Properties predicted by machine learning for known or invented materials (not first-principles results)

Compound & Symmetry & System & Functional & Remark & Result \\
\hline
Mg31O32Zn & Pm-3m, #221 & - & ML-r2SCAN & - & average linear thermal expansivity at T = 300 K 10.3 ppm/K \\
amorphous Hf56Ti16Al15Si13 oxide & - & - & ML-r2SCAN & a learned potential made the glass & static relative permittivity εr 15.8 \\
LaMg2Ni & Immm, #71 & - & ML-r2SCAN+rVV10 & - & bulk modulus K 51.7 GPa \\
Cu3MgSr3(010) slab & Cmcm, #63 & - & ML-RPBE & - & energy of hydrogen adsorption with the revised Perdew–Burke–Ernzerhof (RPBE) functional -0.43 eV \\
chromium(III) arsenate & I4_1md, #109 & - & ML-HSE06 & - & high-frequency dielectric constant ε∞ 4.58 \\
H in Rh at 600 K & - & - & ML-r2SCAN & - & Gibbs free energy of grain boundary segregation -0.38 eV \\
amorphous Si62C38 at 2.301 g/cm³ & - & - & ML-r2SCAN+rVV10 & a learned potential made the glass & energy of formation ΔEf 0.34 eV/atom \\
As4GeTeZn2 & I-4, #82 & H_{i}, in the growth that favours it most & ML-r2SCAN with HSE06 band edges & further charges may be stable & ΔHf (EF = E_VBM + Eg/2) 1.53 eV \\